Neural-network predictions for real and hypothetical materials (not simulated directly)

Formula & Symmetry & Case & Functional & Result \\
\hline
Er$_3$InS$_6$ & Pnnm, #58 & - & ML-r2SCAN+rVV10 & m$_h$ 1.1 m0 \\
Y$_3$Lu$_3$Ni$_{23}$O$_{31}$ & P3m1, #156 & neutral O monovacancy (V$_\text{O}$), O-rich & ML-r2SCAN+U & defect formation enthalpy ΔH$_f$ 3.7 eV \\
Ti$_2$BS & P6$_3$/mmc, #194 & - & ML-DFT-r2SCAN & plasma energy ħω_p 3.9 eV \\
AlInCu2Hg2S6 & P-1 & (100) surface & ML-RPBE & adsorption energy of CO calculated with the RPBE functional -0.4 eV \\